According to ML-r2SCAN, Nb<sub>3</sub>Co/a-ZrO<sub>2</sub> (remark: a learned potential made the glass) has a unrelaxed work of separation of 3.30 J/m².